Surrogate-model predictions

ML-predicted HSE06 run on corundum (Al2O3), iron–niobium defect pair (Fe_i–Nb_Al) (remark: shallow levels aren't counted) finished: transition level below conduction band (0/-1) = 1.21 eV
ML-predicted HSE06 run on m-HfO2, cobalt–carbon defect pair (Co_i–C_O) (remark: shallow levels aren't counted) finished: transition level below conduction band (0/-1) = 2.24 eV
ML-predicted HSE06 run on baddeleyite (O2Zr), magnesium–silver defect pair (MgZr–AgZr) (remark: shallow levels aren't counted) finished: transition level below conduction band (-1/-3) = 3.5 eV